ML-DFT (r2SCAN) predicts that the BaSrDy4O8(010) surface [Pmc21, No. 26] (from the bulk band edges) (remark: 4f levels left out) has an ionization potential of 4.96 eV.

ML-r2SCAN+U+rVV10 gives Hf2WO6 [C2/m, No. 12] a bulk modulus of 239 GPa.

ML-r2SCAN with HSE06 band edges predicts that Sm_Cd in CdGa4As4Se [R3m, No. 160] (remark: further charges may be stable; 4f levels left out) has a transition level above valence band (+1/0) of 1.11 eV.

ML-r2SCAN+rVV10 predicts that zirconium hafnium oxynitride glass (Hf/(Zr+Hf) = 0.36, N/(N+O) = 0.42) (remark: a learned potential made the glass) has a Young's modulus of 155 GPa.

ML-r2SCAN with hybrid band edges gives Al0.7Sc0.3O1.5 deposited on SiGe (remark: a learned potential made the glass; this method failed a lab check) an electron barrier of 2.24 eV.

ML-HSE06 + SOC predicts that the InxAl1−xAs (x = 0.125)/InP interface on a (110) InP substrate (remark: this method failed a lab check) has an electron barrier from the first layer into the second of -0.50 eV.

ML-r2SCAN+rVV10 with HSE06 band edges gives V_Na in Na2Ca2US6 [C2/m, No. 12] (remark: further charges may be stable) a transition level above valence band (+1/0) of 0.46 eV.

ML-r2SCAN+rVV10 with HSE06 band edges predicts that Mg_Hg in CuHg2InS4 [Pmn21, No. 31] (remark: further charges may be stable) has a transition level above valence band (0/-1) of 1.15 eV.